Values estimated by a neural network for real and hypothetical materials

1. RbBa2GaTe4 (#11), (10-1) facet, from the bulk band edges: ML-r2SCAN+rVV10 ionization potential 3.9 eV
2. Gd2Ti4O11 (#15), (10-1) facet, from the bulk band edges: ML-r2SCAN meta-GGA ionization potential 7.4 eV
3. Hg27O26Se (#216): ML-HSE06 hybrid DFT energy of formation -0.2 eV per atom
4. a-Hf0.9Zr0.1O2/SiGe insulator-semiconductor interface: ML-r2SCAN with hybrid band edges (remark: a learned potential made the glass; this method failed a lab check) electron barrier 2.0 eV
5. amorphous Ge20Sb20Se60: ML-r2SCAN+D3 (remark: a learned potential made the glass) estimated gap without tail states 1.6 eV
6. CsRb3Br8 (#164): ML-HSE06 hybrid DFT estimated band gap 2.8 eV
7. Ta3NbN4 (P-6m2), (20-23) surface: ML-r2SCAN meta-GGA surface energy 3.1 J/m²
8. GaSnO2 (#12), (10-1) facet: ML-r2SCAN+rVV10 surface energy 0.6 J/m²
9. Sr5Te4S (#139), temperature: 300: ML-r2SCAN meta-GGA mean lattice thermal conductivity with one isotope of each element at 300 K by the Boltzmann equation in r2SCAN 5 W/(m K)
10. Sc5Pd4Si6 (#71), (012) facet: ML-r2SCAN+rVV10 work function 4.0 eV
11. ScNiBi (#216), interstitial chlorine, in the growth that favours it most: ML-r2SCAN with HSE06 band edges (remark: further charges may be stable) formation energy with Fermi level in mid gap 3.1 eV
12. PbTiO3/LaScO3 heterojunction, pseudomorphic on LaInO3(001): an ML model of a dielectric-dependent hybrid + spin-orbit coupling (remark: this method failed a lab check) electron barrier from the first layer into the second 2.8 eV
13. K2Pd3Ge (R3m): ML-r2SCAN meta-GGA estimated band gap 0.0 eV
14. Li5C16Cl3 (C2): ML-r2SCAN meta-GGA shear modulus 65 GPa
15. amorphous Co79Ta21 oxide: ML-r2SCAN with HSE06's shift (remark: a learned potential made the glass; this method failed a lab check) estimated Tauc gap 4.0 eV
16. W2OF8 (P1): ML-r2SCAN+U+rVV10 and HSE06 electronic permittivity 3.1
17. crystalline Ti3ScN4 gate on a-Al2O3: ML-r2SCAN meta-GGA (remark: a learned potential made the glass; this method failed a lab check) effective work function 3.4 eV
18. fcc Ru, Cu as a dilute alloying solute: ML-r2SCAN meta-GGA heat of solution from its element 0.8 eV
19. Sr7Hf(BSe3)6 (R-3), (31-42) surface, from the bulk band edges: ML-HSE06 hybrid DFT ionization potential 6.0 eV
20. Hf3Te2 (#139): ML-r2SCAN meta-GGA energy of formation -0.7 eV per atom
21. YMnNiSi2 (#119): ML-r2SCAN meta-GGA shear modulus 81 GPa
22. amorphous Mo56Zr33Ti11 oxide: ML-r2SCAN+rVV10 (remark: a learned potential made the glass) Young's modulus 64 GPa
23. Cs4CeFeAg2Cl12 (Fm-3m): ML-r2SCAN+U energy of formation -1.9 eV per atom
24. monolayer GeSe contacted by Bi(0001): ML-r2SCAN+rVV10 unrelaxed work of separation 0.4 J/m²